Compound  Space group  Method  Result
I<sub>12</sub>K<sub>6</sub>LiOs  R-3  ML-r2SCAN+rVV10 shifted to the HSE06 gap  refractive index n (λ → ∞) 2.27
AgCuSiTe<sub>4</sub>Zn  I-4  ML-r2SCAN+rVV10 shifted to the HSE06 gap  refractive index at 589 nm 3.46